- AuCr<sub>2</sub>Ge (113) in P2<sub>1</sub>/m: ML-r2SCAN surface energy 1.11 J/m²
- In<sub>0.1875</sub>Al<sub>0.8125</sub>As<sub>0.625</sub>P<sub>0.375</sub>/Al<sub>x</sub>Ga<sub>1−x</sub>As (x = 0.6875) heterojunction (substrate: In<sub>0.125</sub>Al<sub>0.875</sub>As(001)): ML-HSE06 + spin-orbit coupling (remark: this method failed a lab check) hole barrier from the first layer into the second -0.22 eV
- FeSc2SnS6 in P-31m: ML-HSE06+D3 energy of formation -1.29 eV per atom
- Ta3Ti3Ge2C in Imma, (001) surface: ML-r2SCAN work function 3.65 eV
- film of P-4m2 InGaAs<sub>2</sub>(112) [zincblende (110)] on P6<sub>3</sub>/mmc MoS<sub>2</sub>(0001), lattice match 2: ML-r2SCAN+rVV10 (remark: this method failed a lab check) work of separation 0.26 J/m²
- ML PdSe<sub>2</sub>/IrTe<sub>2</sub>: ML-r2SCAN+rVV10 with HSE06 band edges (remark: this method failed a lab check) electron barrier 1.21 eV
- Sc11ThN12 in C2/m, Sc and Th on each other's sites, charge: 0: ML-r2SCAN energy to exchange two nearby atoms -0.55 eV
- In<sub>x</sub>Ga<sub>1−x</sub>P (x = 0.6875)/GaAs heterojunction (substrate: Ge(110)): ML-HSE06 + spin-orbit coupling (remark: this method failed a lab check) electron barrier from the first layer into the second -0.03 eV
- KVBr2F4 in C2/m: ML-r2SCAN+rVV10 hole mass 1.78 m_e
- GaAs<sub>1−x</sub>Sb<sub>x</sub> (x = 0.6875)/AlAs<sub>1−x</sub>Sb<sub>x</sub> (x = 0.4375) heterojunction (substrate: InP(001)): ML-HSE06 + spin-orbit coupling (remark: this method failed a lab check) electron barrier from the first layer into the second 0.21 eV
- RuO<sub>2</sub> on CdTe(001): ML-r2SCAN interface energy -0.07 J/m²
- Nb<sub>3</sub>Sn on In<sub>2</sub>AsP(001): ML-r2SCAN interface energy 0.09 J/m²